{"compound": "Sr2ZrGa10SnRh", "space_group": "P-31m", "method": "ML-DFT-r2SCAN", "K_0 [GPa]": 66}
{"compound": "amorphous GeSiAs (atomic ratio Ge:Si:As = 22:16:62)", "method": "ML-r²SCAN+D3", "remark": "a learned potential made the glass", "per-atom formation energy [eV per atom]": -0.11}
{"compound": "NbN(100) (Fm-3m) deposited on ZnF2(100) (P42/mnm), lattice match 2", "method": "ML-r²SCAN+rVV10 with HSE06 band edges", "remark": "this method failed a lab check", "electron barrier height [eV]": 0.64}
{"compound": "amorphous GaAsTeSe (atomic ratio Ga:As:Te:Se = 3:44:29:24)", "method": "ML-r²SCAN+D3", "remark": "a learned potential made the glass", "per-atom formation energy [eV per atom]": 0.03}
{"compound": "TaC(100) (Fm-3m)/Si2N2O(010) (Cmc21) stack", "method": "ML-r²SCAN+rVV10", "remark": "this method failed a lab check", "work of separation [J/m²]": 1.84}
{"compound": "Ti3Al(0001) (P63/mmc) deposited on SnO2(101) (P42/mnm), lattice match 4", "method": "ML-r²SCAN+rVV10 with HSE06 band edges", "remark": "this method failed a lab check", "electron barrier height [eV]": -0.34}
{"compound": "Ag3Ga8", "space_group": "Pm-3m", "system": "(100) surface", "method": "ML-RPBE", "hydrogen adsorption energy calculated with the RPBE functional [eV]": 0.34}
{"compound": "C11H19ClNTaOSi", "space_group": "P-1, no. 2", "method": "ML-DFT-HSE06", "predicted band-gap energy [eV]": 4.04}